A fitted model's guesses for known or invented materials

* monoclinic Ga1 O4 Sc1 Zn1 in No. 14: ML-PBE0 estimated energy band gap 5.18 eV
* rhombohedral Bi12 Fe1 Th6 in No. 148, (022̄1) face: ML-r²SCAN+rVV10 electron work function 4.03 eV
* La14Al6Fe22Si37 in P-3m1, (0001) surface: ML-PBEsol γ_surf 1.62 J m⁻²
* monoclinic As1 Ca2 Cr1 O6 in No. 11, O diffusing interstitially, path: the easiest: ML-r²SCAN+U on a learned potential's paths barrier height for migration 0.84 eV
* Y4In2N in I4/mmm, (101) surface: ML-r²SCAN+rVV10 electron work function 3.04 eV
* I4₁/amd TbAsO₄ (110) on top of P6₃mc ZnO (112̄0): ML-r²SCAN+rVV10 with HSE06 band edges (remark: 4f levels left out) valence band offset E_v(TbAsO₄) − E_v(ZnO) -1.56 eV
* P6₃/mmc CuScO₂ (112̄2) on top of Pnma BaI₂ (100): ML-r²SCAN+rVV10 with HSE06 band edges valence band offset E_v(CuScO₂) − E_v(BaI₂) 0.60 eV
* a-Si₀.₉₄Ca₀.₀₆O₁.₅₃₄N₀.₂₇₁: ML-r²SCAN with HSE06's shift (remark: a learned potential made the glass; this method failed a lab check) estimated optical band gap (Tauc) 6.04 eV
* VCoSi on AlGaSb2(001): ML-r²SCAN interface energy 1.65 J m⁻²
* tetragonal As4 In1 Si1 Zn2 in No. 121, (111) face: ML-r²SCAN electron work function 5.02 eV
* tetragonal Co6 Cr3 Mg1 P6 Zn2 in No. 123: ML-r²SCAN bulk modulus 154 GPa
* monoclinic I6 In1 Rb5 in No. 12, (001) face: ML-r²SCAN+rVV10 γ_surf 0.19 J m⁻²
* ScIr on GaN(000-1): ML-r²SCAN with HSE06 band edges (remark: this method failed a lab check) electron injection barrier 0.90 eV
* tetragonal Ba1 In2 O5 Pt1 in No. 127: ML-r²SCAN (remark: without LO-TO splitting) highest-frequency Γ mode without LO–TO splitting 709 cm⁻¹
* monoclinic Ge1 S2 Sn1 in No. 14, temperature: 300: ML-r²SCAN+rVV10 κ_L (avg., isotopically pure, 300 K, r2SCAN-BTE) 2.11 W/(m·K)
* Al₀.₀₆₂₅Ga₀.₉₃₇₅As₀.₄₃₇₅Sb₀.₅₆₂₅/In₀.₄₃₇₅Ga₀.₅₆₂₅P₀.₅Sb₀.₅ heterostructure, (001) orientation, at the in-plane lattice constant of InP: ML-HSE06 with spin–orbit coupling (remark: this method failed a lab check) valence band offset E_v(Al₀.₀₆₂₅Ga₀.₉₃₇₅As₀.₄₃₇₅Sb₀.₅₆₂₅) − E_v(In₀.₄₃₇₅Ga₀.₅₆₂₅P₀.₅Sb₀.₅) 0.10 eV
* monoclinic Ba1 I2 O1 Sr1 in No. 12, O–Sr antisite pair, charge: 0: ML-r²SCAN total energy change on exchanging the positions of two nearby atoms 7.00 eV
* Sr6As5Se in C2/m, (10-1) surface: ML-r²SCAN+rVV10 electron work function 3.48 eV
* monoclinic Ca2 O5 Te1 in No. 15, neutral Va_{O} defect, at the O-rich extreme: ML-r²SCAN defect formation energy 2.71 eV
* triclinic N8 Sc7 in No. 2: ML-r²SCAN plasma frequency 1.84 eV
* tetragonal Mo1 Sb1 Sr1 Ta1 Zn1 in No. 129, (100) face: ML-r²SCAN+rVV10 γ_surf 1.40 J m⁻²
* trigonal hafnium titanate in No. 157: ML-r²SCAN estimated energy band gap 3.43 eV
* NbCr₂/4H-SiC (0001): ML-r²SCAN with HSE06 band edges (remark: this method failed a lab check) electron injection barrier 1.26 eV
* Cu2ScGaO4 in P-3m1, S on O's site, in the growth that favours it most: ML-r²SCAN with HSE06 band edges (remark: further charges may be stable) formation energy with the Fermi level at midgap 2.67 eV
* C14H18CdO12S2 in P-1: ML-r²SCAN+rVV10 effective hole mass 6.5 m0
* tetragonal Hf2 Nb1 Te2 in No. 139: ML-r²SCAN+rVV10 bulk modulus 59 GPa
* orthorhombic Ga1 O2 P1 Zn2 in No. 36: ML-r²SCANh (remark: without LO-TO splitting) highest-frequency Γ mode without LO–TO splitting 598 cm⁻¹
* tetragonal Al1 Ga1 Sc2 Y2 Zn2 in No. 139, (111) face: ML-PBEsol electron work function 3.50 eV
* RbMoS2 in P21/m: ML-r²SCAN (remark: without LO-TO splitting) highest-frequency Γ mode without LO–TO splitting 385 cm⁻¹
* Sr2NiO4 in Cmce, (100) surface: ML-r²SCAN γ_surf 0.69 J m⁻²
* Co4SbTe3 in P63/mmc, neutral Te vacancy, Te-rich: ML-r²SCAN defect formation energy 2.29 eV
* Hf2MoAg in P4/mmm: ML-r²SCAN plasma frequency 4.78 eV